Formula, Space group, Method, Remark, Result
Y₃Ni₁₁Ge₄ (yttrium nickel germanide), P6₃/mmc, ML-r²SCAN, -, formation energy per atom -0.49 eV per atom
(ZrO₂)₀.₇₃₅(Bi₂O₃)₀.₀₈₁(TiO₂)₀.₀₉₇(HfO₂)₀.₀₈₆ glass, -, ML-r2SCAN+rVV10, a learned potential made the glass, Young's modulus 122 GPa